Surrogate-model predictions

| formula | functional | work of separation (WoS) [J/m^2] |
|---|---|---|
| body-centered tetragonal In(110)/cubic TiRu(110) junction | estimated r2SCAN+rVV10 | 2.62 |